Machine-learning estimates, not calculations

When the (Cd_Ge + Ga_Ge) complex in zinc-blende Si₀.₅Ge₀.₅ (F4̄3m) (ordered arrangement of the alloy atoms) is calculated with estimated DFT-HSE06, the binding energy (positive if they attract) (Cd_Ge(-1) + Ga_Ge(-1) → Cd_Ge–Ga_Ge(-2)) is -0.15 eV.

When the (B_Ga + Va_P) complex in zinc-blende GaP (F4̄3m) is calculated with ML-DFT-HSE06, the binding energy (positive if they attract) (B_Ga(0) + v_P(-3) → B_Ga–v_P(-3)) is -0.21 eV.